# Estimates from a network trained on simulations for possibly hypothetical materials

formula  theory  remark  effective work function [eV]
crystalline Zr3TaN4 on amorphous ZrO2  ML-r²SCAN  a learned potential made the glass; this method failed a lab check  3.73
film of crystalline HfRu on Al₂O₃  ML-r²SCAN  a learned potential made the glass; this method failed a lab check  3.91
film of crystalline GaRu on HfO₂  ML-r²SCAN  a learned potential made the glass; this method failed a lab check  4.34
crystalline TiV on amorphous HfO2 with 4.5 O/nm² between them  ML-r²SCAN  a learned potential made the glass; this method failed a lab check  3.64
film of Lu₃La on SiO₂  ML-r²SCAN  a learned potential made the glass; this method failed a lab check  3.23
film of Pd₃Si on HfO₂  ML-r²SCAN  a learned potential made the glass; this method failed a lab check  4.46
film of crystalline Ni₃Ti on Al₂O₃, interfacial oxygen 2 nm⁻²  ML-r²SCAN  a learned potential made the glass; this method failed a lab check  4.35
PbSi3 on amorphous HfO2  ML-r²SCAN  a learned potential made the glass; this method failed a lab check  3.99
film of crystalline IrN on HfO₂, interfacial oxygen 2 nm⁻²  ML-r²SCAN  a learned potential made the glass; this method failed a lab check  5.05
film of crystalline AgHf on HfO₂  ML-r²SCAN  a learned potential made the glass; this method failed a lab check  3.56
CdPt on amorphous ZrO2  ML-r²SCAN  a learned potential made the glass; this method failed a lab check  4.28
film of crystalline V on HfSiO₄  ML-r²SCAN  a learned potential made the glass; this method failed a lab check  4.06
film of crystalline Ta₃NbC₄ on ZrO₂, interfacial oxygen 7 nm⁻²  ML-r²SCAN  a learned potential made the glass; this method failed a lab check  3.91
crystalline MoNi on amorphous Al2O3  ML-r²SCAN  a learned potential made the glass; this method failed a lab check  4.44
film of crystalline RhTa on SiO₂  ML-r²SCAN  a learned potential made the glass; this method failed a lab check  4.24
film of CaTa on HfSiO₄  ML-r²SCAN  a learned potential made the glass; this method failed a lab check  3.66
film of Hf₃Pb on SiO₂  ML-r²SCAN  a learned potential made the glass; this method failed a lab check  4.04
film of FeIr on ZrO₂  ML-r²SCAN  a learned potential made the glass; this method failed a lab check  4.61
film of largely disordered LuPt on HfO₂  ML-r²SCAN  a learned potential made the glass; this method failed a lab check  3.52
film of TcAl on ZrO₂  ML-r²SCAN  a learned potential made the glass; this method failed a lab check  3.92
HfSi on amorphous HfO2 with 2 O/nm² between them  ML-r²SCAN  a learned potential made the glass; this method failed a lab check  3.84
film of Cu₃Hf on Al₂O₃  ML-r²SCAN  a learned potential made the glass; this method failed a lab check  3.92
Ta3Ni on amorphous ZrO2 with 7 O/nm² between them  ML-r²SCAN  a learned potential made the glass; this method failed a lab check  3.97
film of crystalline Cd₃V on HfO₂  ML-r²SCAN  a learned potential made the glass; this method failed a lab check  3.88